formula	symmetry	theory	elastic anisotropy index Aᵁ
Eu3Pd3ZnAs4	Pmmm	ML-r2SCAN meta-GGA	0.205
Sr₂MnVCoAs₂O₂	Cmm2, no. 35	ML-r2SCAN meta-GGA	0.29
PdAu₂	Immm, no. 71	ML-r2SCAN meta-GGA	1.95
Ta₂Ga₃Si	Fmmm, no. 69	ML-r2SCAN meta-GGA	0.38
Zr₃SiHg₃S₃O₁₂	Pm, no. 6	ML-r2SCAN meta-GGA	2.00
WRe₈C	Pmn2₁, no. 31	ML-r2SCAN meta-GGA	0.114
Y₄Mg₂Ni₈Ru₃	Cm, no. 8	ML-r2SCAN meta-GGA	0.37
Pt₂ZnO	Fm3̄m, no. 225	ML-r2SCAN meta-GGA	3.4
RuGe₃	Pnma, no. 62	ML-r2SCAN meta-GGA	0.45
Ca5Ga2Sn	I4/mcm	ML-r2SCAN meta-GGA	0.94
YMn6Sn6	P6/mmm	ML-r2SCAN meta-GGA	0.085
Rb₄Na₂Fe₂O₅	C2/m, no. 12	ML-r²SCAN+U	1.18